# Values estimated by a neural network for real and hypothetical materials (not simulated directly)

WTi3 (space group #194); ML-DFT (r2SCAN); modulus of rigidity 42 GPa
Na3Cd28Hg7BiSe38 (space group #4); ML-r2SCAN+rVV10; modulus of rigidity 13 GPa
MgCd3Te4 (space group I-42m); ML-r2SCAN+rVV10; modulus of rigidity 13 GPa
AgInH6 (space group R-3); ML-r2SCAN+rVV10; modulus of rigidity 9 GPa
Sn4As3P (space group P4/mmm); ML-DFT (r2SCAN); modulus of rigidity 43 GPa
Pt3CdSb8 (space group P2/m); ML-DFT (r2SCAN); modulus of rigidity 43 GPa
La4Al2Ga3 (space group #12); ML-DFT (r2SCAN); modulus of rigidity 34 GPa
InGaSeS2 (space group #36); ML-r2SCAN+rVV10; modulus of rigidity 20 GPa
Ta2Mo3 (space group #139); ML-DFT (r2SCAN); modulus of rigidity 101 GPa
Pd2MnGe (space group #225); ML-DFT (r2SCAN); modulus of rigidity 22 GPa
PdMo2Te4 (space group #15); ML-DFT (r2SCAN); modulus of rigidity 29 GPa
Bi3SbSe3 (space group #160); ML-DFT (r2SCAN); modulus of rigidity 16 GPa
Pd8Zn (space group I4/mmm); ML-DFT (r2SCAN); modulus of rigidity 49 GPa
BeS2O7 (space group #2); ML-r2SCAN+U; modulus of rigidity 20 GPa
Nb2MoO7 (space group #167); ML-DFT (r2SCAN); modulus of rigidity 96 GPa
Ti2Zn3Cu3N (space group Pnma); ML-DFT (r2SCAN); modulus of rigidity 62 GPa
Sc2Ru3In (space group #65); ML-DFT (r2SCAN); modulus of rigidity 67 GPa
TiCu14Si (space group Pmmm); ML-DFT (r2SCAN); modulus of rigidity 54 GPa
Al3RhPt2 (space group P2/m); ML-DFT (r2SCAN); modulus of rigidity 70 GPa
TlAl2N2 (space group P3m1); ML-DFT (r2SCAN); modulus of rigidity 45 GPa
Al2MoO6 (space group #19); ML-DFT (r2SCAN); modulus of rigidity 104 GPa
Nb4Sn2CN (space group #164); ML-DFT (r2SCAN); modulus of rigidity 73 GPa
Ba4Sb2O9 (space group P321); ML-DFT (r2SCAN); modulus of rigidity 34 GPa
FeMo7As7PtO38 (space group P-1); ML-r2SCAN+U; modulus of rigidity 36 GPa